ML estimates:

- Al₂Ca₃N₁₂Ti₃W₂ (space group P1̄, No. 2): ML-r2SCAN mean acoustic wave velocity 3.95 km s⁻¹
- F₆IO₂Ru (space group P2/c, No. 13): ML-r2SCAN+rVV10 mean acoustic wave velocity 1.82 km s⁻¹
- HgLaPdPt₃Zn₂ (space group R3̄, No. 148): ML-r2SCAN mean acoustic wave velocity 1.74 km s⁻¹
- PtRuW₂ (space group P4/mmm, No. 123): ML-r2SCAN mean acoustic wave velocity 3.56 km s⁻¹
- IrRuScSi (space group F4̄3m, No. 216): ML-r2SCAN mean acoustic wave velocity 3.73 km s⁻¹
- Al₂Co₂Ir₂Y₅ (space group P2₁3, No. 198): ML-r2SCAN mean acoustic wave velocity 2.37 km s⁻¹
- AsRh₆S₅ (space group Immm, No. 71): ML-r2SCAN mean acoustic wave velocity 3.17 km s⁻¹
- Ba₅InPd₂ (space group I4/mcm, No. 140): ML-r2SCAN mean acoustic wave velocity 1.49 km s⁻¹
- Al₂Hf₆Ni (space group P6̄2m, No. 189): ML-r2SCAN mean acoustic wave velocity 2.82 km s⁻¹
- HfMgVZn (space group F4̄3m, No. 216): ML-r2SCAN mean acoustic wave velocity 2.92 km s⁻¹
- HgS₁₄Si₄V₂ (space group P1̄, No. 2): ML-r2SCAN+U mean acoustic wave velocity 2.24 km s⁻¹
- Cu₃Ru (space group P4/nmm, No. 129): ML-r2SCAN mean acoustic wave velocity 3.06 km s⁻¹